Properties predicted by machine learning for real and hypothetical materials

According to ML-r²SCAN, Pt2Ni3 in Cmmm, #65 has an imaginary dielectric function ε2(633 nm) of 22.9.

At the ML-r²SCAN level, Al2PtNiSr in P4/nmm, #129 shows an elastic stiffness C33 of 122 GPa.

At the ML-r²SCAN level, Ru3Co5Mg4 in P-6m2, #187 shows a light transmittance τv of a 10 nm layer of 18.5 %.

At the ML-r²SCAN level, Al5Sn2Hf in I4/mmm, #139 shows a CIE L* of 87.3.

At the ML-HSE level, Ga2Na2SiS6 in Cc, #9 shows a sub-bandgap reflectance of 0.111.

According to ML-HSE, PuLiRbO3 in P21/m, #11 has a birefringence of 0.337.

At the ML-r2SCAN+rVV10 with HSE06 band edges level, the AlF3 (10-14)/ZnO (10-10) heterojunction shows a conduction band offset Ec(AlF3) − Ec(ZnO) of 4.05 eV.

At the ML-r2SCAN with HSE06 band edges level, Al on Sn's site in Ca3SnO in Pm-3m (in the growth that favours it most) (remark: further charges may be stable) shows a formation energy in the -1 charge state with the Fermi level at the valence band maximum of 0.58 eV.